Machine-learning estimates, not calculations

Formula	Functional	Remark	Work of separation [J/m²]
orthorhombic magnesium dititanate (001) with a monoclinic molybdenum dioxide (10-1) overlayer	ML-r²SCAN+rVV10	this method failed a lab check: work of separation	1.8
tetragonal bismuth oxybromide (001) with a cubic calcium oxide (100) overlayer	ML-r²SCAN+rVV10	-	0.3
cubic Mo3Ga (111) with a cubic thorium mononitride (111) overlayer	ML-r²SCAN+rVV10	-	3.6
orthorhombic tantalum monoboride (010) with an orthorhombic nickel monosilicide (001) overlayer	ML-r²SCAN+rVV10	-	4.5
alumina (11−20) (corundum type) covered by titanium nitride (001)	ML-r²SCAN+rVV10	this method failed a lab check: a work of adhesion's change between two substrates	0.9
cubic gallium phosphide (110) with a rhombohedral RbLaSe2 (10-14) overlayer	ML-r²SCAN+rVV10	-	0.4
orthorhombic Ta3I7 (001) with a rhombohedral cadmium cyanamide (01-12) overlayer	ML-r²SCAN+rVV10	-	0.2
tetragonal iridium oxide (110) with a tetragonal dihafnium silicide (001) overlayer	ML-r²SCAN+rVV10	-	5.8
tetragonal thulium oxyiodide (001) with a tetragonal NbPd3 (001) overlayer	ML-r²SCAN+rVV10	this method failed a lab check: work of separation	1
P-3m1 HfTe2(0001) on P42/mnm RuO2(110)	ML-r²SCAN+rVV10	-	0.5
cubic VIr3 (100) with a tetragonal diplatinum silicide (100) overlayer	ML-r²SCAN+rVV10	-	4.8
P21/c TlAsS2(001) on F-43m GaN(110)	ML-r²SCAN+rVV10	-	0.7
Ti-terminated 312 MAX-type titanium silicon carbide (0001) covered by palladium (001)	ML-r²SCAN+rVV10	this method has passed no lab check, and failed one on pairs that react	5.8
trigonal magnesium chloride (0001) with a monoclinic Pt3Si (11-1) overlayer	ML-r²SCAN+rVV10	this method failed a lab check: work of separation	0.3
Mg-terminated cubic perovskite-type potassium magnesium fluoride (001) covered by barium (110)	ML-r²SCAN+rVV10	this method failed a lab check: a work of adhesion's change between two substrates	0.5
cubic niobium (110) with a cubic vanadium nitride (100) overlayer	ML-r²SCAN+rVV10	-	3.3
R-3m Sb(0001) on R-3 ScCl3(0001)	ML-r²SCAN+rVV10	this method failed a lab check: work of separation	0.2
orthorhombic LaRh (010) with a cubic PdCu3 (100) overlayer	ML-r²SCAN+rVV10	-	2.5
Pm-3n Mo3Ge(111) on R-3m Bi2Se3(0001)	ML-r²SCAN+rVV10	this method failed a lab check: work of separation	2.3
tetragonal magnesium bismuthate (110) with a cubic Ti3AlN (110) overlayer	ML-r²SCAN+rVV10	this method failed a lab check: work of separation	9.3
triclinic calcium pyrovanadate (001) with an orthorhombic barium titanate (010) overlayer	ML-r²SCAN+rVV10	-	1
cubic potassium magnesium hydride (110) with a monoclinic barium dititanate (10-1) overlayer	ML-r²SCAN+rVV10	-	1.2
orthorhombic calcium orthostannate (101) with a cubic ZrRh3 (110) overlayer	ML-r²SCAN+rVV10	this method failed a lab check: work of separation	2.1
Ga(010) on ZnWO4(010) (wolframite structure)	ML-r²SCAN+rVV10	this method failed a lab check: a work of adhesion's change between two substrates	0.5
orthorhombic Sr3SiO (010) with a cubic lithium (100) overlayer	ML-r²SCAN+rVV10	this method failed a lab check: work of separation	1
cubic yttrium dihydride (111) with a hexagonal vanadium aluminum carbide (0001) overlayer	ML-r²SCAN+rVV10	-	2.6
trigonal calcium magnesium nitride (0001) with a trigonal hafnium ditelluride (0001) overlayer	ML-r²SCAN+rVV10	this method failed a lab check: work of separation	0.6
orthorhombic Na2PtO2 (010) with an orthorhombic CaAg (010) overlayer	ML-r²SCAN+rVV10	this method failed a lab check: work of separation	1.1
Fd-3m Si(110) on R-3m NaHoS2(10-14)	ML-r²SCAN+rVV10	-	0.9
cubic LaRu2 (111) with a cubic palladium (111) overlayer	ML-r²SCAN+rVV10	-	3.6
tetragonal strontium molybdate (101) with an orthorhombic Fe3Al2Si4 (010) overlayer	ML-r²SCAN+rVV10	this method failed a lab check: work of separation	1.1
hexagonal technetium (10-10) with a tetragonal tin (110) overlayer	ML-r²SCAN+rVV10	-	2.9